Surrogate-model predictions (not simulated directly)

At the ML-DFT (r2SCAN) level, hexagonal SnAuHo (space group P63mc) shows a room-temperature resistivity of 44.4 micro-ohm cm.
At the ML-DFT (PBEsol) level, orthorhombic Ti2GeSi (space group Pmn21) shows a room-temperature resistivity of 25.1 micro-ohm cm.
According to ML-PBEsol+SOC, CrHf7 (space group Im-3m) has a room-temperature resistivity of 75 micro-ohm cm.
At the ML-DFT (PBEsol) level, tetragonal Be2Au2Sm (space group I4/mmm) shows a room-temperature resistivity of 21.0 micro-ohm cm.
At the ML-DFT (PBEsol) level, hexagonal AlNb3C2 (space group P63/mmc) shows a room-temperature resistivity of 42.6 micro-ohm cm.
At the ML-DFT (r2SCAN) level, Co2TaO6 (space group P-31m) shows a room-temperature resistivity of 50 micro-ohm cm.
At the ML-DFT (PBEsol) level, tetragonal Al2Er3 (space group P42/mnm) shows a room-temperature resistivity of 175 micro-ohm cm.
According to ML-PBEsol+SOC, tetragonal AgNb (space group P4/mmm) has a room-temperature resistivity of 12.5 micro-ohm cm.
At the ML-DFT (r2SCAN) level, orthorhombic Sn2LiLa (space group Cmcm) shows a room-temperature resistivity of 50 micro-ohm cm.
According to ML-DFT (r2SCAN), trigonal MoWTeSe2S (space group P3m1) has a room-temperature resistivity of 67 micro-ohm cm.
At the ML-DFT (PBEsol) level, orthorhombic GaCu2Sc2 (space group Immm) shows a room-temperature resistivity of 34.1 micro-ohm cm.
At the ML-DFT (r2SCAN) level, rhombohedral K6IO12 (space group R-3) shows a room-temperature resistivity of 104 micro-ohm cm.
At the ML-DFT (r2SCAN) level, orthorhombic Ga3Pt4La2 (space group Cmce) shows a room-temperature resistivity of 138 micro-ohm cm.
At the ML-DFT (r2SCAN) level, Sr10GaGe5 (space group I422) shows a room-temperature resistivity of 175 micro-ohm cm.
At the ML-DFT (PBEsol) level, trigonal IrRhSrGe2 (space group P-3m1) shows a room-temperature resistivity of 16.2 micro-ohm cm.
At the ML-DFT (r2SCAN) level, half-Heusler FeTiSb shows a room-temperature resistivity of 38.3 micro-ohm cm.
According to ML-DFT (r2SCAN), tetragonal AlTcNb (space group P4/nmm) has a room-temperature resistivity of 17.5 micro-ohm cm.
At the ML-DFT (r2SCAN) level, Sc3Al6Tl9Mo2 (space group Pm-3m) shows a room-temperature resistivity of 64 micro-ohm cm.
According to ML-DFT (PBEsol), TiGe (space group Pnma) has a room-temperature resistivity of 29.7 micro-ohm cm.
According to ML-DFT (r2SCAN), orthorhombic SnZn5Tm2 (space group Cmcm) has a room-temperature resistivity of 34.0 micro-ohm cm.
At the ML-DFT (r2SCAN) level, tetragonal SnScLa (space group I4/mmm) shows a room-temperature resistivity of 86 micro-ohm cm.
According to ML-DFT (r2SCAN), orthorhombic ZnY3 (space group Pnma) has a room-temperature resistivity of 196 micro-ohm cm.
At the ML-DFT (r2SCAN) level, orthorhombic Ni2Pt2Li (space group Amm2) shows a room-temperature resistivity of 7.9 micro-ohm cm.
According to ML-DFT (PBEsol), monoclinic V2TiSe4 (space group Cm) has a room-temperature resistivity of 155 micro-ohm cm.
At the ML-DFT (r2SCAN) level, orthorhombic RhCr2 (space group Cmcm) shows a room-temperature resistivity of 38.3 micro-ohm cm.
According to ML-DFT (r2SCAN), monoclinic Ga4Ag7Ca3 (space group C2/m) has a room-temperature resistivity of 30.8 micro-ohm cm.
At the ML-DFT (r2SCAN) level, CaMg2Ni (space group Cmcm) shows a room-temperature resistivity of 15.4 micro-ohm cm.
According to ML-DFT (PBEsol), tetragonal Au3Pt2Pd2Bi2 (space group I-4) has a room-temperature resistivity of 30.8 micro-ohm cm.
At the ML-DFT (r2SCAN) level, monoclinic TiRhBa (space group C2/m) shows a room-temperature resistivity of 81 micro-ohm cm.
According to ML-DFT (r2SCAN), TbFeGa4In2 (space group P6/mmm) has a room-temperature resistivity of 46.2 micro-ohm cm.
According to ML-DFT (r2SCAN), trigonal Sn3Ni3Al17Nd2 (space group P3112) has a room-temperature resistivity of 21.7 micro-ohm cm.
At the ML-PBEsol+SOC level, trigonal Si15BC16 (space group P3m1) shows a room-temperature resistivity of 15.8 micro-ohm cm.